Machine-learning estimates, not calculations

## monoclinic Ba3As14 (010) grown on cubic KMgF3 (110)
ML-r2SCAN+rVV10 results
interface separation energy: 0.45 J/m^2

## double perovskite Ca3WO6 (10-1) grown on monoclinic LaTaO4 (100)
ML-r2SCAN+rVV10 results
interface separation energy: 1.25 J/m^2

## Fm-3m Ca(111) on Pa-3 PdSb2(100)
ML-r2SCAN+rVV10 results
interface separation energy: 2.02 J/m^2

## Pnma Pt2Ge3(100) on Pm-3m FeCo(110)
ML-r2SCAN+rVV10 results
interface separation energy: 3.35 J/m^2

## monoclinic Ta6S (10-1) grown on trigonal SiO2 (10-10)
ML-r2SCAN+rVV10 results
remark: this method failed a lab check: work of separation
interface separation energy: 2.93 J/m^2

## fcc Ac (110) grown on spinel ZnCr2O4 (110)
ML-r2SCAN+rVV10 results
remark: this method failed a lab check: work of separation
interface separation energy: 3.22 J/m^2

## orthorhombic PtGe2 (110) grown on rock-salt LiH (100)
ML-r2SCAN+rVV10 results
remark: this method failed a lab check: work of separation
interface separation energy: 0.43 J/m^2

## cubic La (100) grown on zinc-blende ZnTe (110)
ML-r2SCAN+rVV10 results
remark: this method failed a lab check: work of separation
interface separation energy: 1.74 J/m^2

## hexagonal La (0001) grown on D0a TaNi3 (100)
ML-r2SCAN+rVV10 results
interface separation energy: 3.18 J/m^2

## tetragonal MnAl (001) grown on orthorhombic AlInN2 (100) [wurtzite (11-20)]
ML-r2SCAN+rVV10 results
remark: this method failed a lab check: work of separation
interface separation energy: 2.69 J/m^2

## P21/c Ca3WO6(010) on Amm2 KNbO3(010)
ML-r2SCAN+rVV10 results
interface separation energy: 2.3 J/m^2

## C15 HfMo2 (111) grown on cubic ZrB12 (111)
ML-r2SCAN+rVV10 results
interface separation energy: 7.84 J/m^2

## Fm-3m Na2S(111) on F-43m ZnS(100)
ML-r2SCAN+rVV10 results
interface separation energy: 0.73 J/m^2

## rutile IrO2 (101) grown on rhombohedral NdAlO3 (0001)
ML-r2SCAN+rVV10 results
remark: this method failed a lab check: work of separation
interface separation energy: 2.08 J/m^2

## rhombohedral GaBO3 (10-14) grown on monoclinic InTaO4 (010)
ML-r2SCAN+rVV10 results
interface separation energy: 0.87 J/m^2

## tetragonal CoSn2 (101) grown on cubic HfRu (100)
ML-r2SCAN+rVV10 results
interface separation energy: 3.51 J/m^2

## Fm-3m Rh(100) on P63/mmc Ti3AlC2(0001)
ML-r2SCAN+rVV10 results
interface separation energy: 6.29 J/m^2

## MAX-phase V2GaC (0001) grown on CsCl-type TmTl (111)
ML-r2SCAN+rVV10 results
interface separation energy: 2.97 J/m^2

## Pm-3m VRh3(110) on Fm-3m MgO(100)
ML-r2SCAN+rVV10 results
remark: this method failed a lab check: work of separation
interface separation energy: 1.23 J/m^2

## Sr(001) on La-ended La2SiO5(010) (X1 oxyorthosilicate structure)
ML-r2SCAN+rVV10 results
remark: this method failed a lab check: a work of adhesion's change between two substrates
work of interfacial separation per unit area: 0.74 J/m^2

## half-Heusler TmNiSb (110) grown on rhombohedral LaAlO3 (11-20)
ML-r2SCAN+rVV10 results
interface separation energy: 1.45 J/m^2

## Sc(0001) on Ti2N(110) (anti-rutile structure)
ML-r2SCAN+rVV10 results
remark: this method has passed no lab check, and failed one on pairs that react
work of interfacial separation per unit area: 2.77 J/m^2

## Pm-3m ThRh3(100) on Fm-3m La(110)
ML-r2SCAN+rVV10 results
interface separation energy: 4.49 J/m^2

## orthorhombic Ta5B6 (111) grown on fcc Cu (111)
ML-r2SCAN+rVV10 results
interface separation energy: 3.46 J/m^2

## tetragonal HfO2 (100) grown on chalcopyrite CuInTe2 (110)
ML-r2SCAN+rVV10 results
interface separation energy: 0.63 J/m^2

## orthorhombic In4Se3 (010) grown on cubic MgAl2O4 (100)
ML-r2SCAN+rVV10 results
interface separation energy: 0.97 J/m^2

## cubic CoSi2 (110) grown on trigonal Ti2O (0001)
ML-r2SCAN+rVV10 results
interface separation energy: 4.99 J/m^2

## hexagonal NbN (10-10) grown on cubic TiIr3 (100)
ML-r2SCAN+rVV10 results
interface separation energy: 3.61 J/m^2

## VB (101)–Ce (111) interface
ML-r2SCAN+rVV10 results
remark: this method has passed no lab check, and failed one on pairs that react
work of interfacial separation per unit area: 3.43 J/m^2

## zircon-type GdVO4 (100) grown on trigonal SnS2 (0001)
ML-r2SCAN+rVV10 results
interface separation energy: 0.34 J/m^2

## zinc-blende AlSb (110) grown on cubic Rb3AuO (110)
ML-r2SCAN+rVV10 results
interface separation energy: 0.31 J/m^2

## R32 Ni3Se2(01-12) on Fm-3m Rb2PtCl6(110)
ML-r2SCAN+rVV10 results
remark: this method failed a lab check: work of separation
interface separation energy: 0.22 J/m^2